Properties predicted by machine learning for materials that may not exist (not simulated directly)

We ran ML-r2SCAN shifted to the HSE06 gap on F10Gd3Rb [No. 186] and found that its theoretical maximum power conversion efficiency of a 0.5 μm thick solar cell from direct absorption is 0 %.
When Rb4BaU3S12 [Pccn] is calculated with ML-r2SCAN shifted to the HSE06 gap+SOC, the theoretical maximum power conversion efficiency of a 0.5 μm thick solar cell from direct absorption is 27 %.
When Mg3Si4O10(O2) [P-1] is calculated with ML-r2SCAN+rVV10 shifted to the HSE06 gap, the theoretical maximum power conversion efficiency of a 0.5 μm thick solar cell from direct absorption is 0 %.
We ran ML-r2SCAN shifted to the HSE06 gap on K5O10Pa2Rb5 [No. 2] and found that its theoretical maximum power conversion efficiency of a 0.5 μm thick solar cell from direct absorption is 0 %.